Crystal  Space group  Method  Hole mass [m_e]
KAuAsSeO2  P1  ML-r2SCAN+rVV10  1.1
monoclinic H₃Mo₂IrO₉  C2, monoclinic  ML-r2SCAN+U  2.9
cubic CeNaRb₂Cl₆  Fm3̄m, cubic  ML-r2SCAN+U+rVV10  32
orthorhombic RbN₂H₆Br  Ibam, orthorhombic  ML-r2SCAN+rVV10  3
monoclinic neodymium aluminum borate  C2/c, monoclinic  ML-DFT (r2SCAN)  6
Ga2Ag2TeS3  P63/m  ML-DFT (r2SCAN)  1.0
triclinic Si₅Ge₁₀H₆I₃  P1, triclinic  ML-r2SCAN+rVV10  0.7
monoclinic Be₂(AsO₄)(OH)·2H₂O  P2₁/c, monoclinic  ML-r2SCAN+rVV10  11
orthorhombic PaTmCa₂O₆  Pnnm, orthorhombic  ML-DFT (r2SCAN)  2.1
trigonal ordered Mg₀.₅Zn₀.₅GeSeS  P3̄m1, trigonal  ML-DFT (r2SCAN)  0.6
trigonal Ag₂MgLa₂Te₄S  P3m1, trigonal  ML-r2SCAN+rVV10  0.6
triclinic C₁₂H₁₆BrNO₃  P1̄, triclinic  ML-r2SCAN+rVV10  10
trigonal Mo₂AlFrO₈  P3̄m1, trigonal  ML-DFT (r2SCAN)  3.0
triclinic BaGeI₄O₁₂  P1, triclinic  ML-DFT (r2SCAN)  7
monoclinic VFe₂CaS₆  C2/c, monoclinic  ML-r2SCAN+U  3.0
hexagonal ZrSrSi₃O₉  P6̄c2, hexagonal  ML-DFT (r2SCAN)  3.0
Ga4O5  P21  ML-DFT (r2SCAN)  2.3
monoclinic LaKP₂S₇  P2₁/c, monoclinic  ML-r2SCAN+rVV10  3
tetragonal W₂Nb₂Cr₅O₁₈  P4₂nm, tetragonal  ML-DFT (r2SCAN)  6
Sr3MnSi2O9  P-1  ML-DFT (r2SCAN)  8
cubic K₂GdSiP₃O₁₂  P2₁3, cubic  ML-DFT (r2SCAN)  19
monoclinic Pt₃Pd₅Co₂F₃₀  P2₁/c, monoclinic  ML-DFT (r2SCAN)  12
monoclinic UNa₂B₂O₇  C2/c, monoclinic  ML-DFT (r2SCAN)  5
triclinic ZnCu₂GeTeS₃  P1, triclinic  ML-DFT (r2SCAN)  0.7